Estimated by a model fitted to DFT

{"formula": "Pm-3m HoRh(110) on I41/a SrWO4(101)", "xc": "ML-r2SCAN+rVV10", "remark": "this method failed a lab check: work of separation", "work of separation (WoS) [J/m2]": 1}
{"formula": "film of Ta5B6 (010) on MgB2 (0001)", "xc": "ML-r2SCAN+rVV10", "work of separation (WoS) [J/m2]": 5.4}
{"formula": "film of MgPd (110) on Pd2Si (10-10)", "xc": "ML-r2SCAN+rVV10", "work of separation (WoS) [J/m2]": 2.8}
{"formula": "film of YCuS2 (100) on TlAsS2 (001)", "xc": "ML-r2SCAN+rVV10", "work of separation (WoS) [J/m2]": 0.4}
{"formula": "film of BaSnO3 (110) on AgAuF4 (100)", "xc": "ML-r2SCAN+rVV10", "work of separation (WoS) [J/m2]": 1.3}
{"formula": "interface between Pt3Sn (111) and rock salt-type NbC (110)", "xc": "ML-r2SCAN+rVV10", "remark": "this method has passed no lab check, and failed one on pairs that react", "interfacial cleavage energy [J/m2]": 3.8}
{"formula": "film of NdSb (100) on WN (0001)", "xc": "ML-r2SCAN+rVV10", "work of separation (WoS) [J/m2]": 3}
{"formula": "film of PtGe2 (010) on RhTe (10-10)", "xc": "ML-r2SCAN+rVV10", "work of separation (WoS) [J/m2]": 1.7}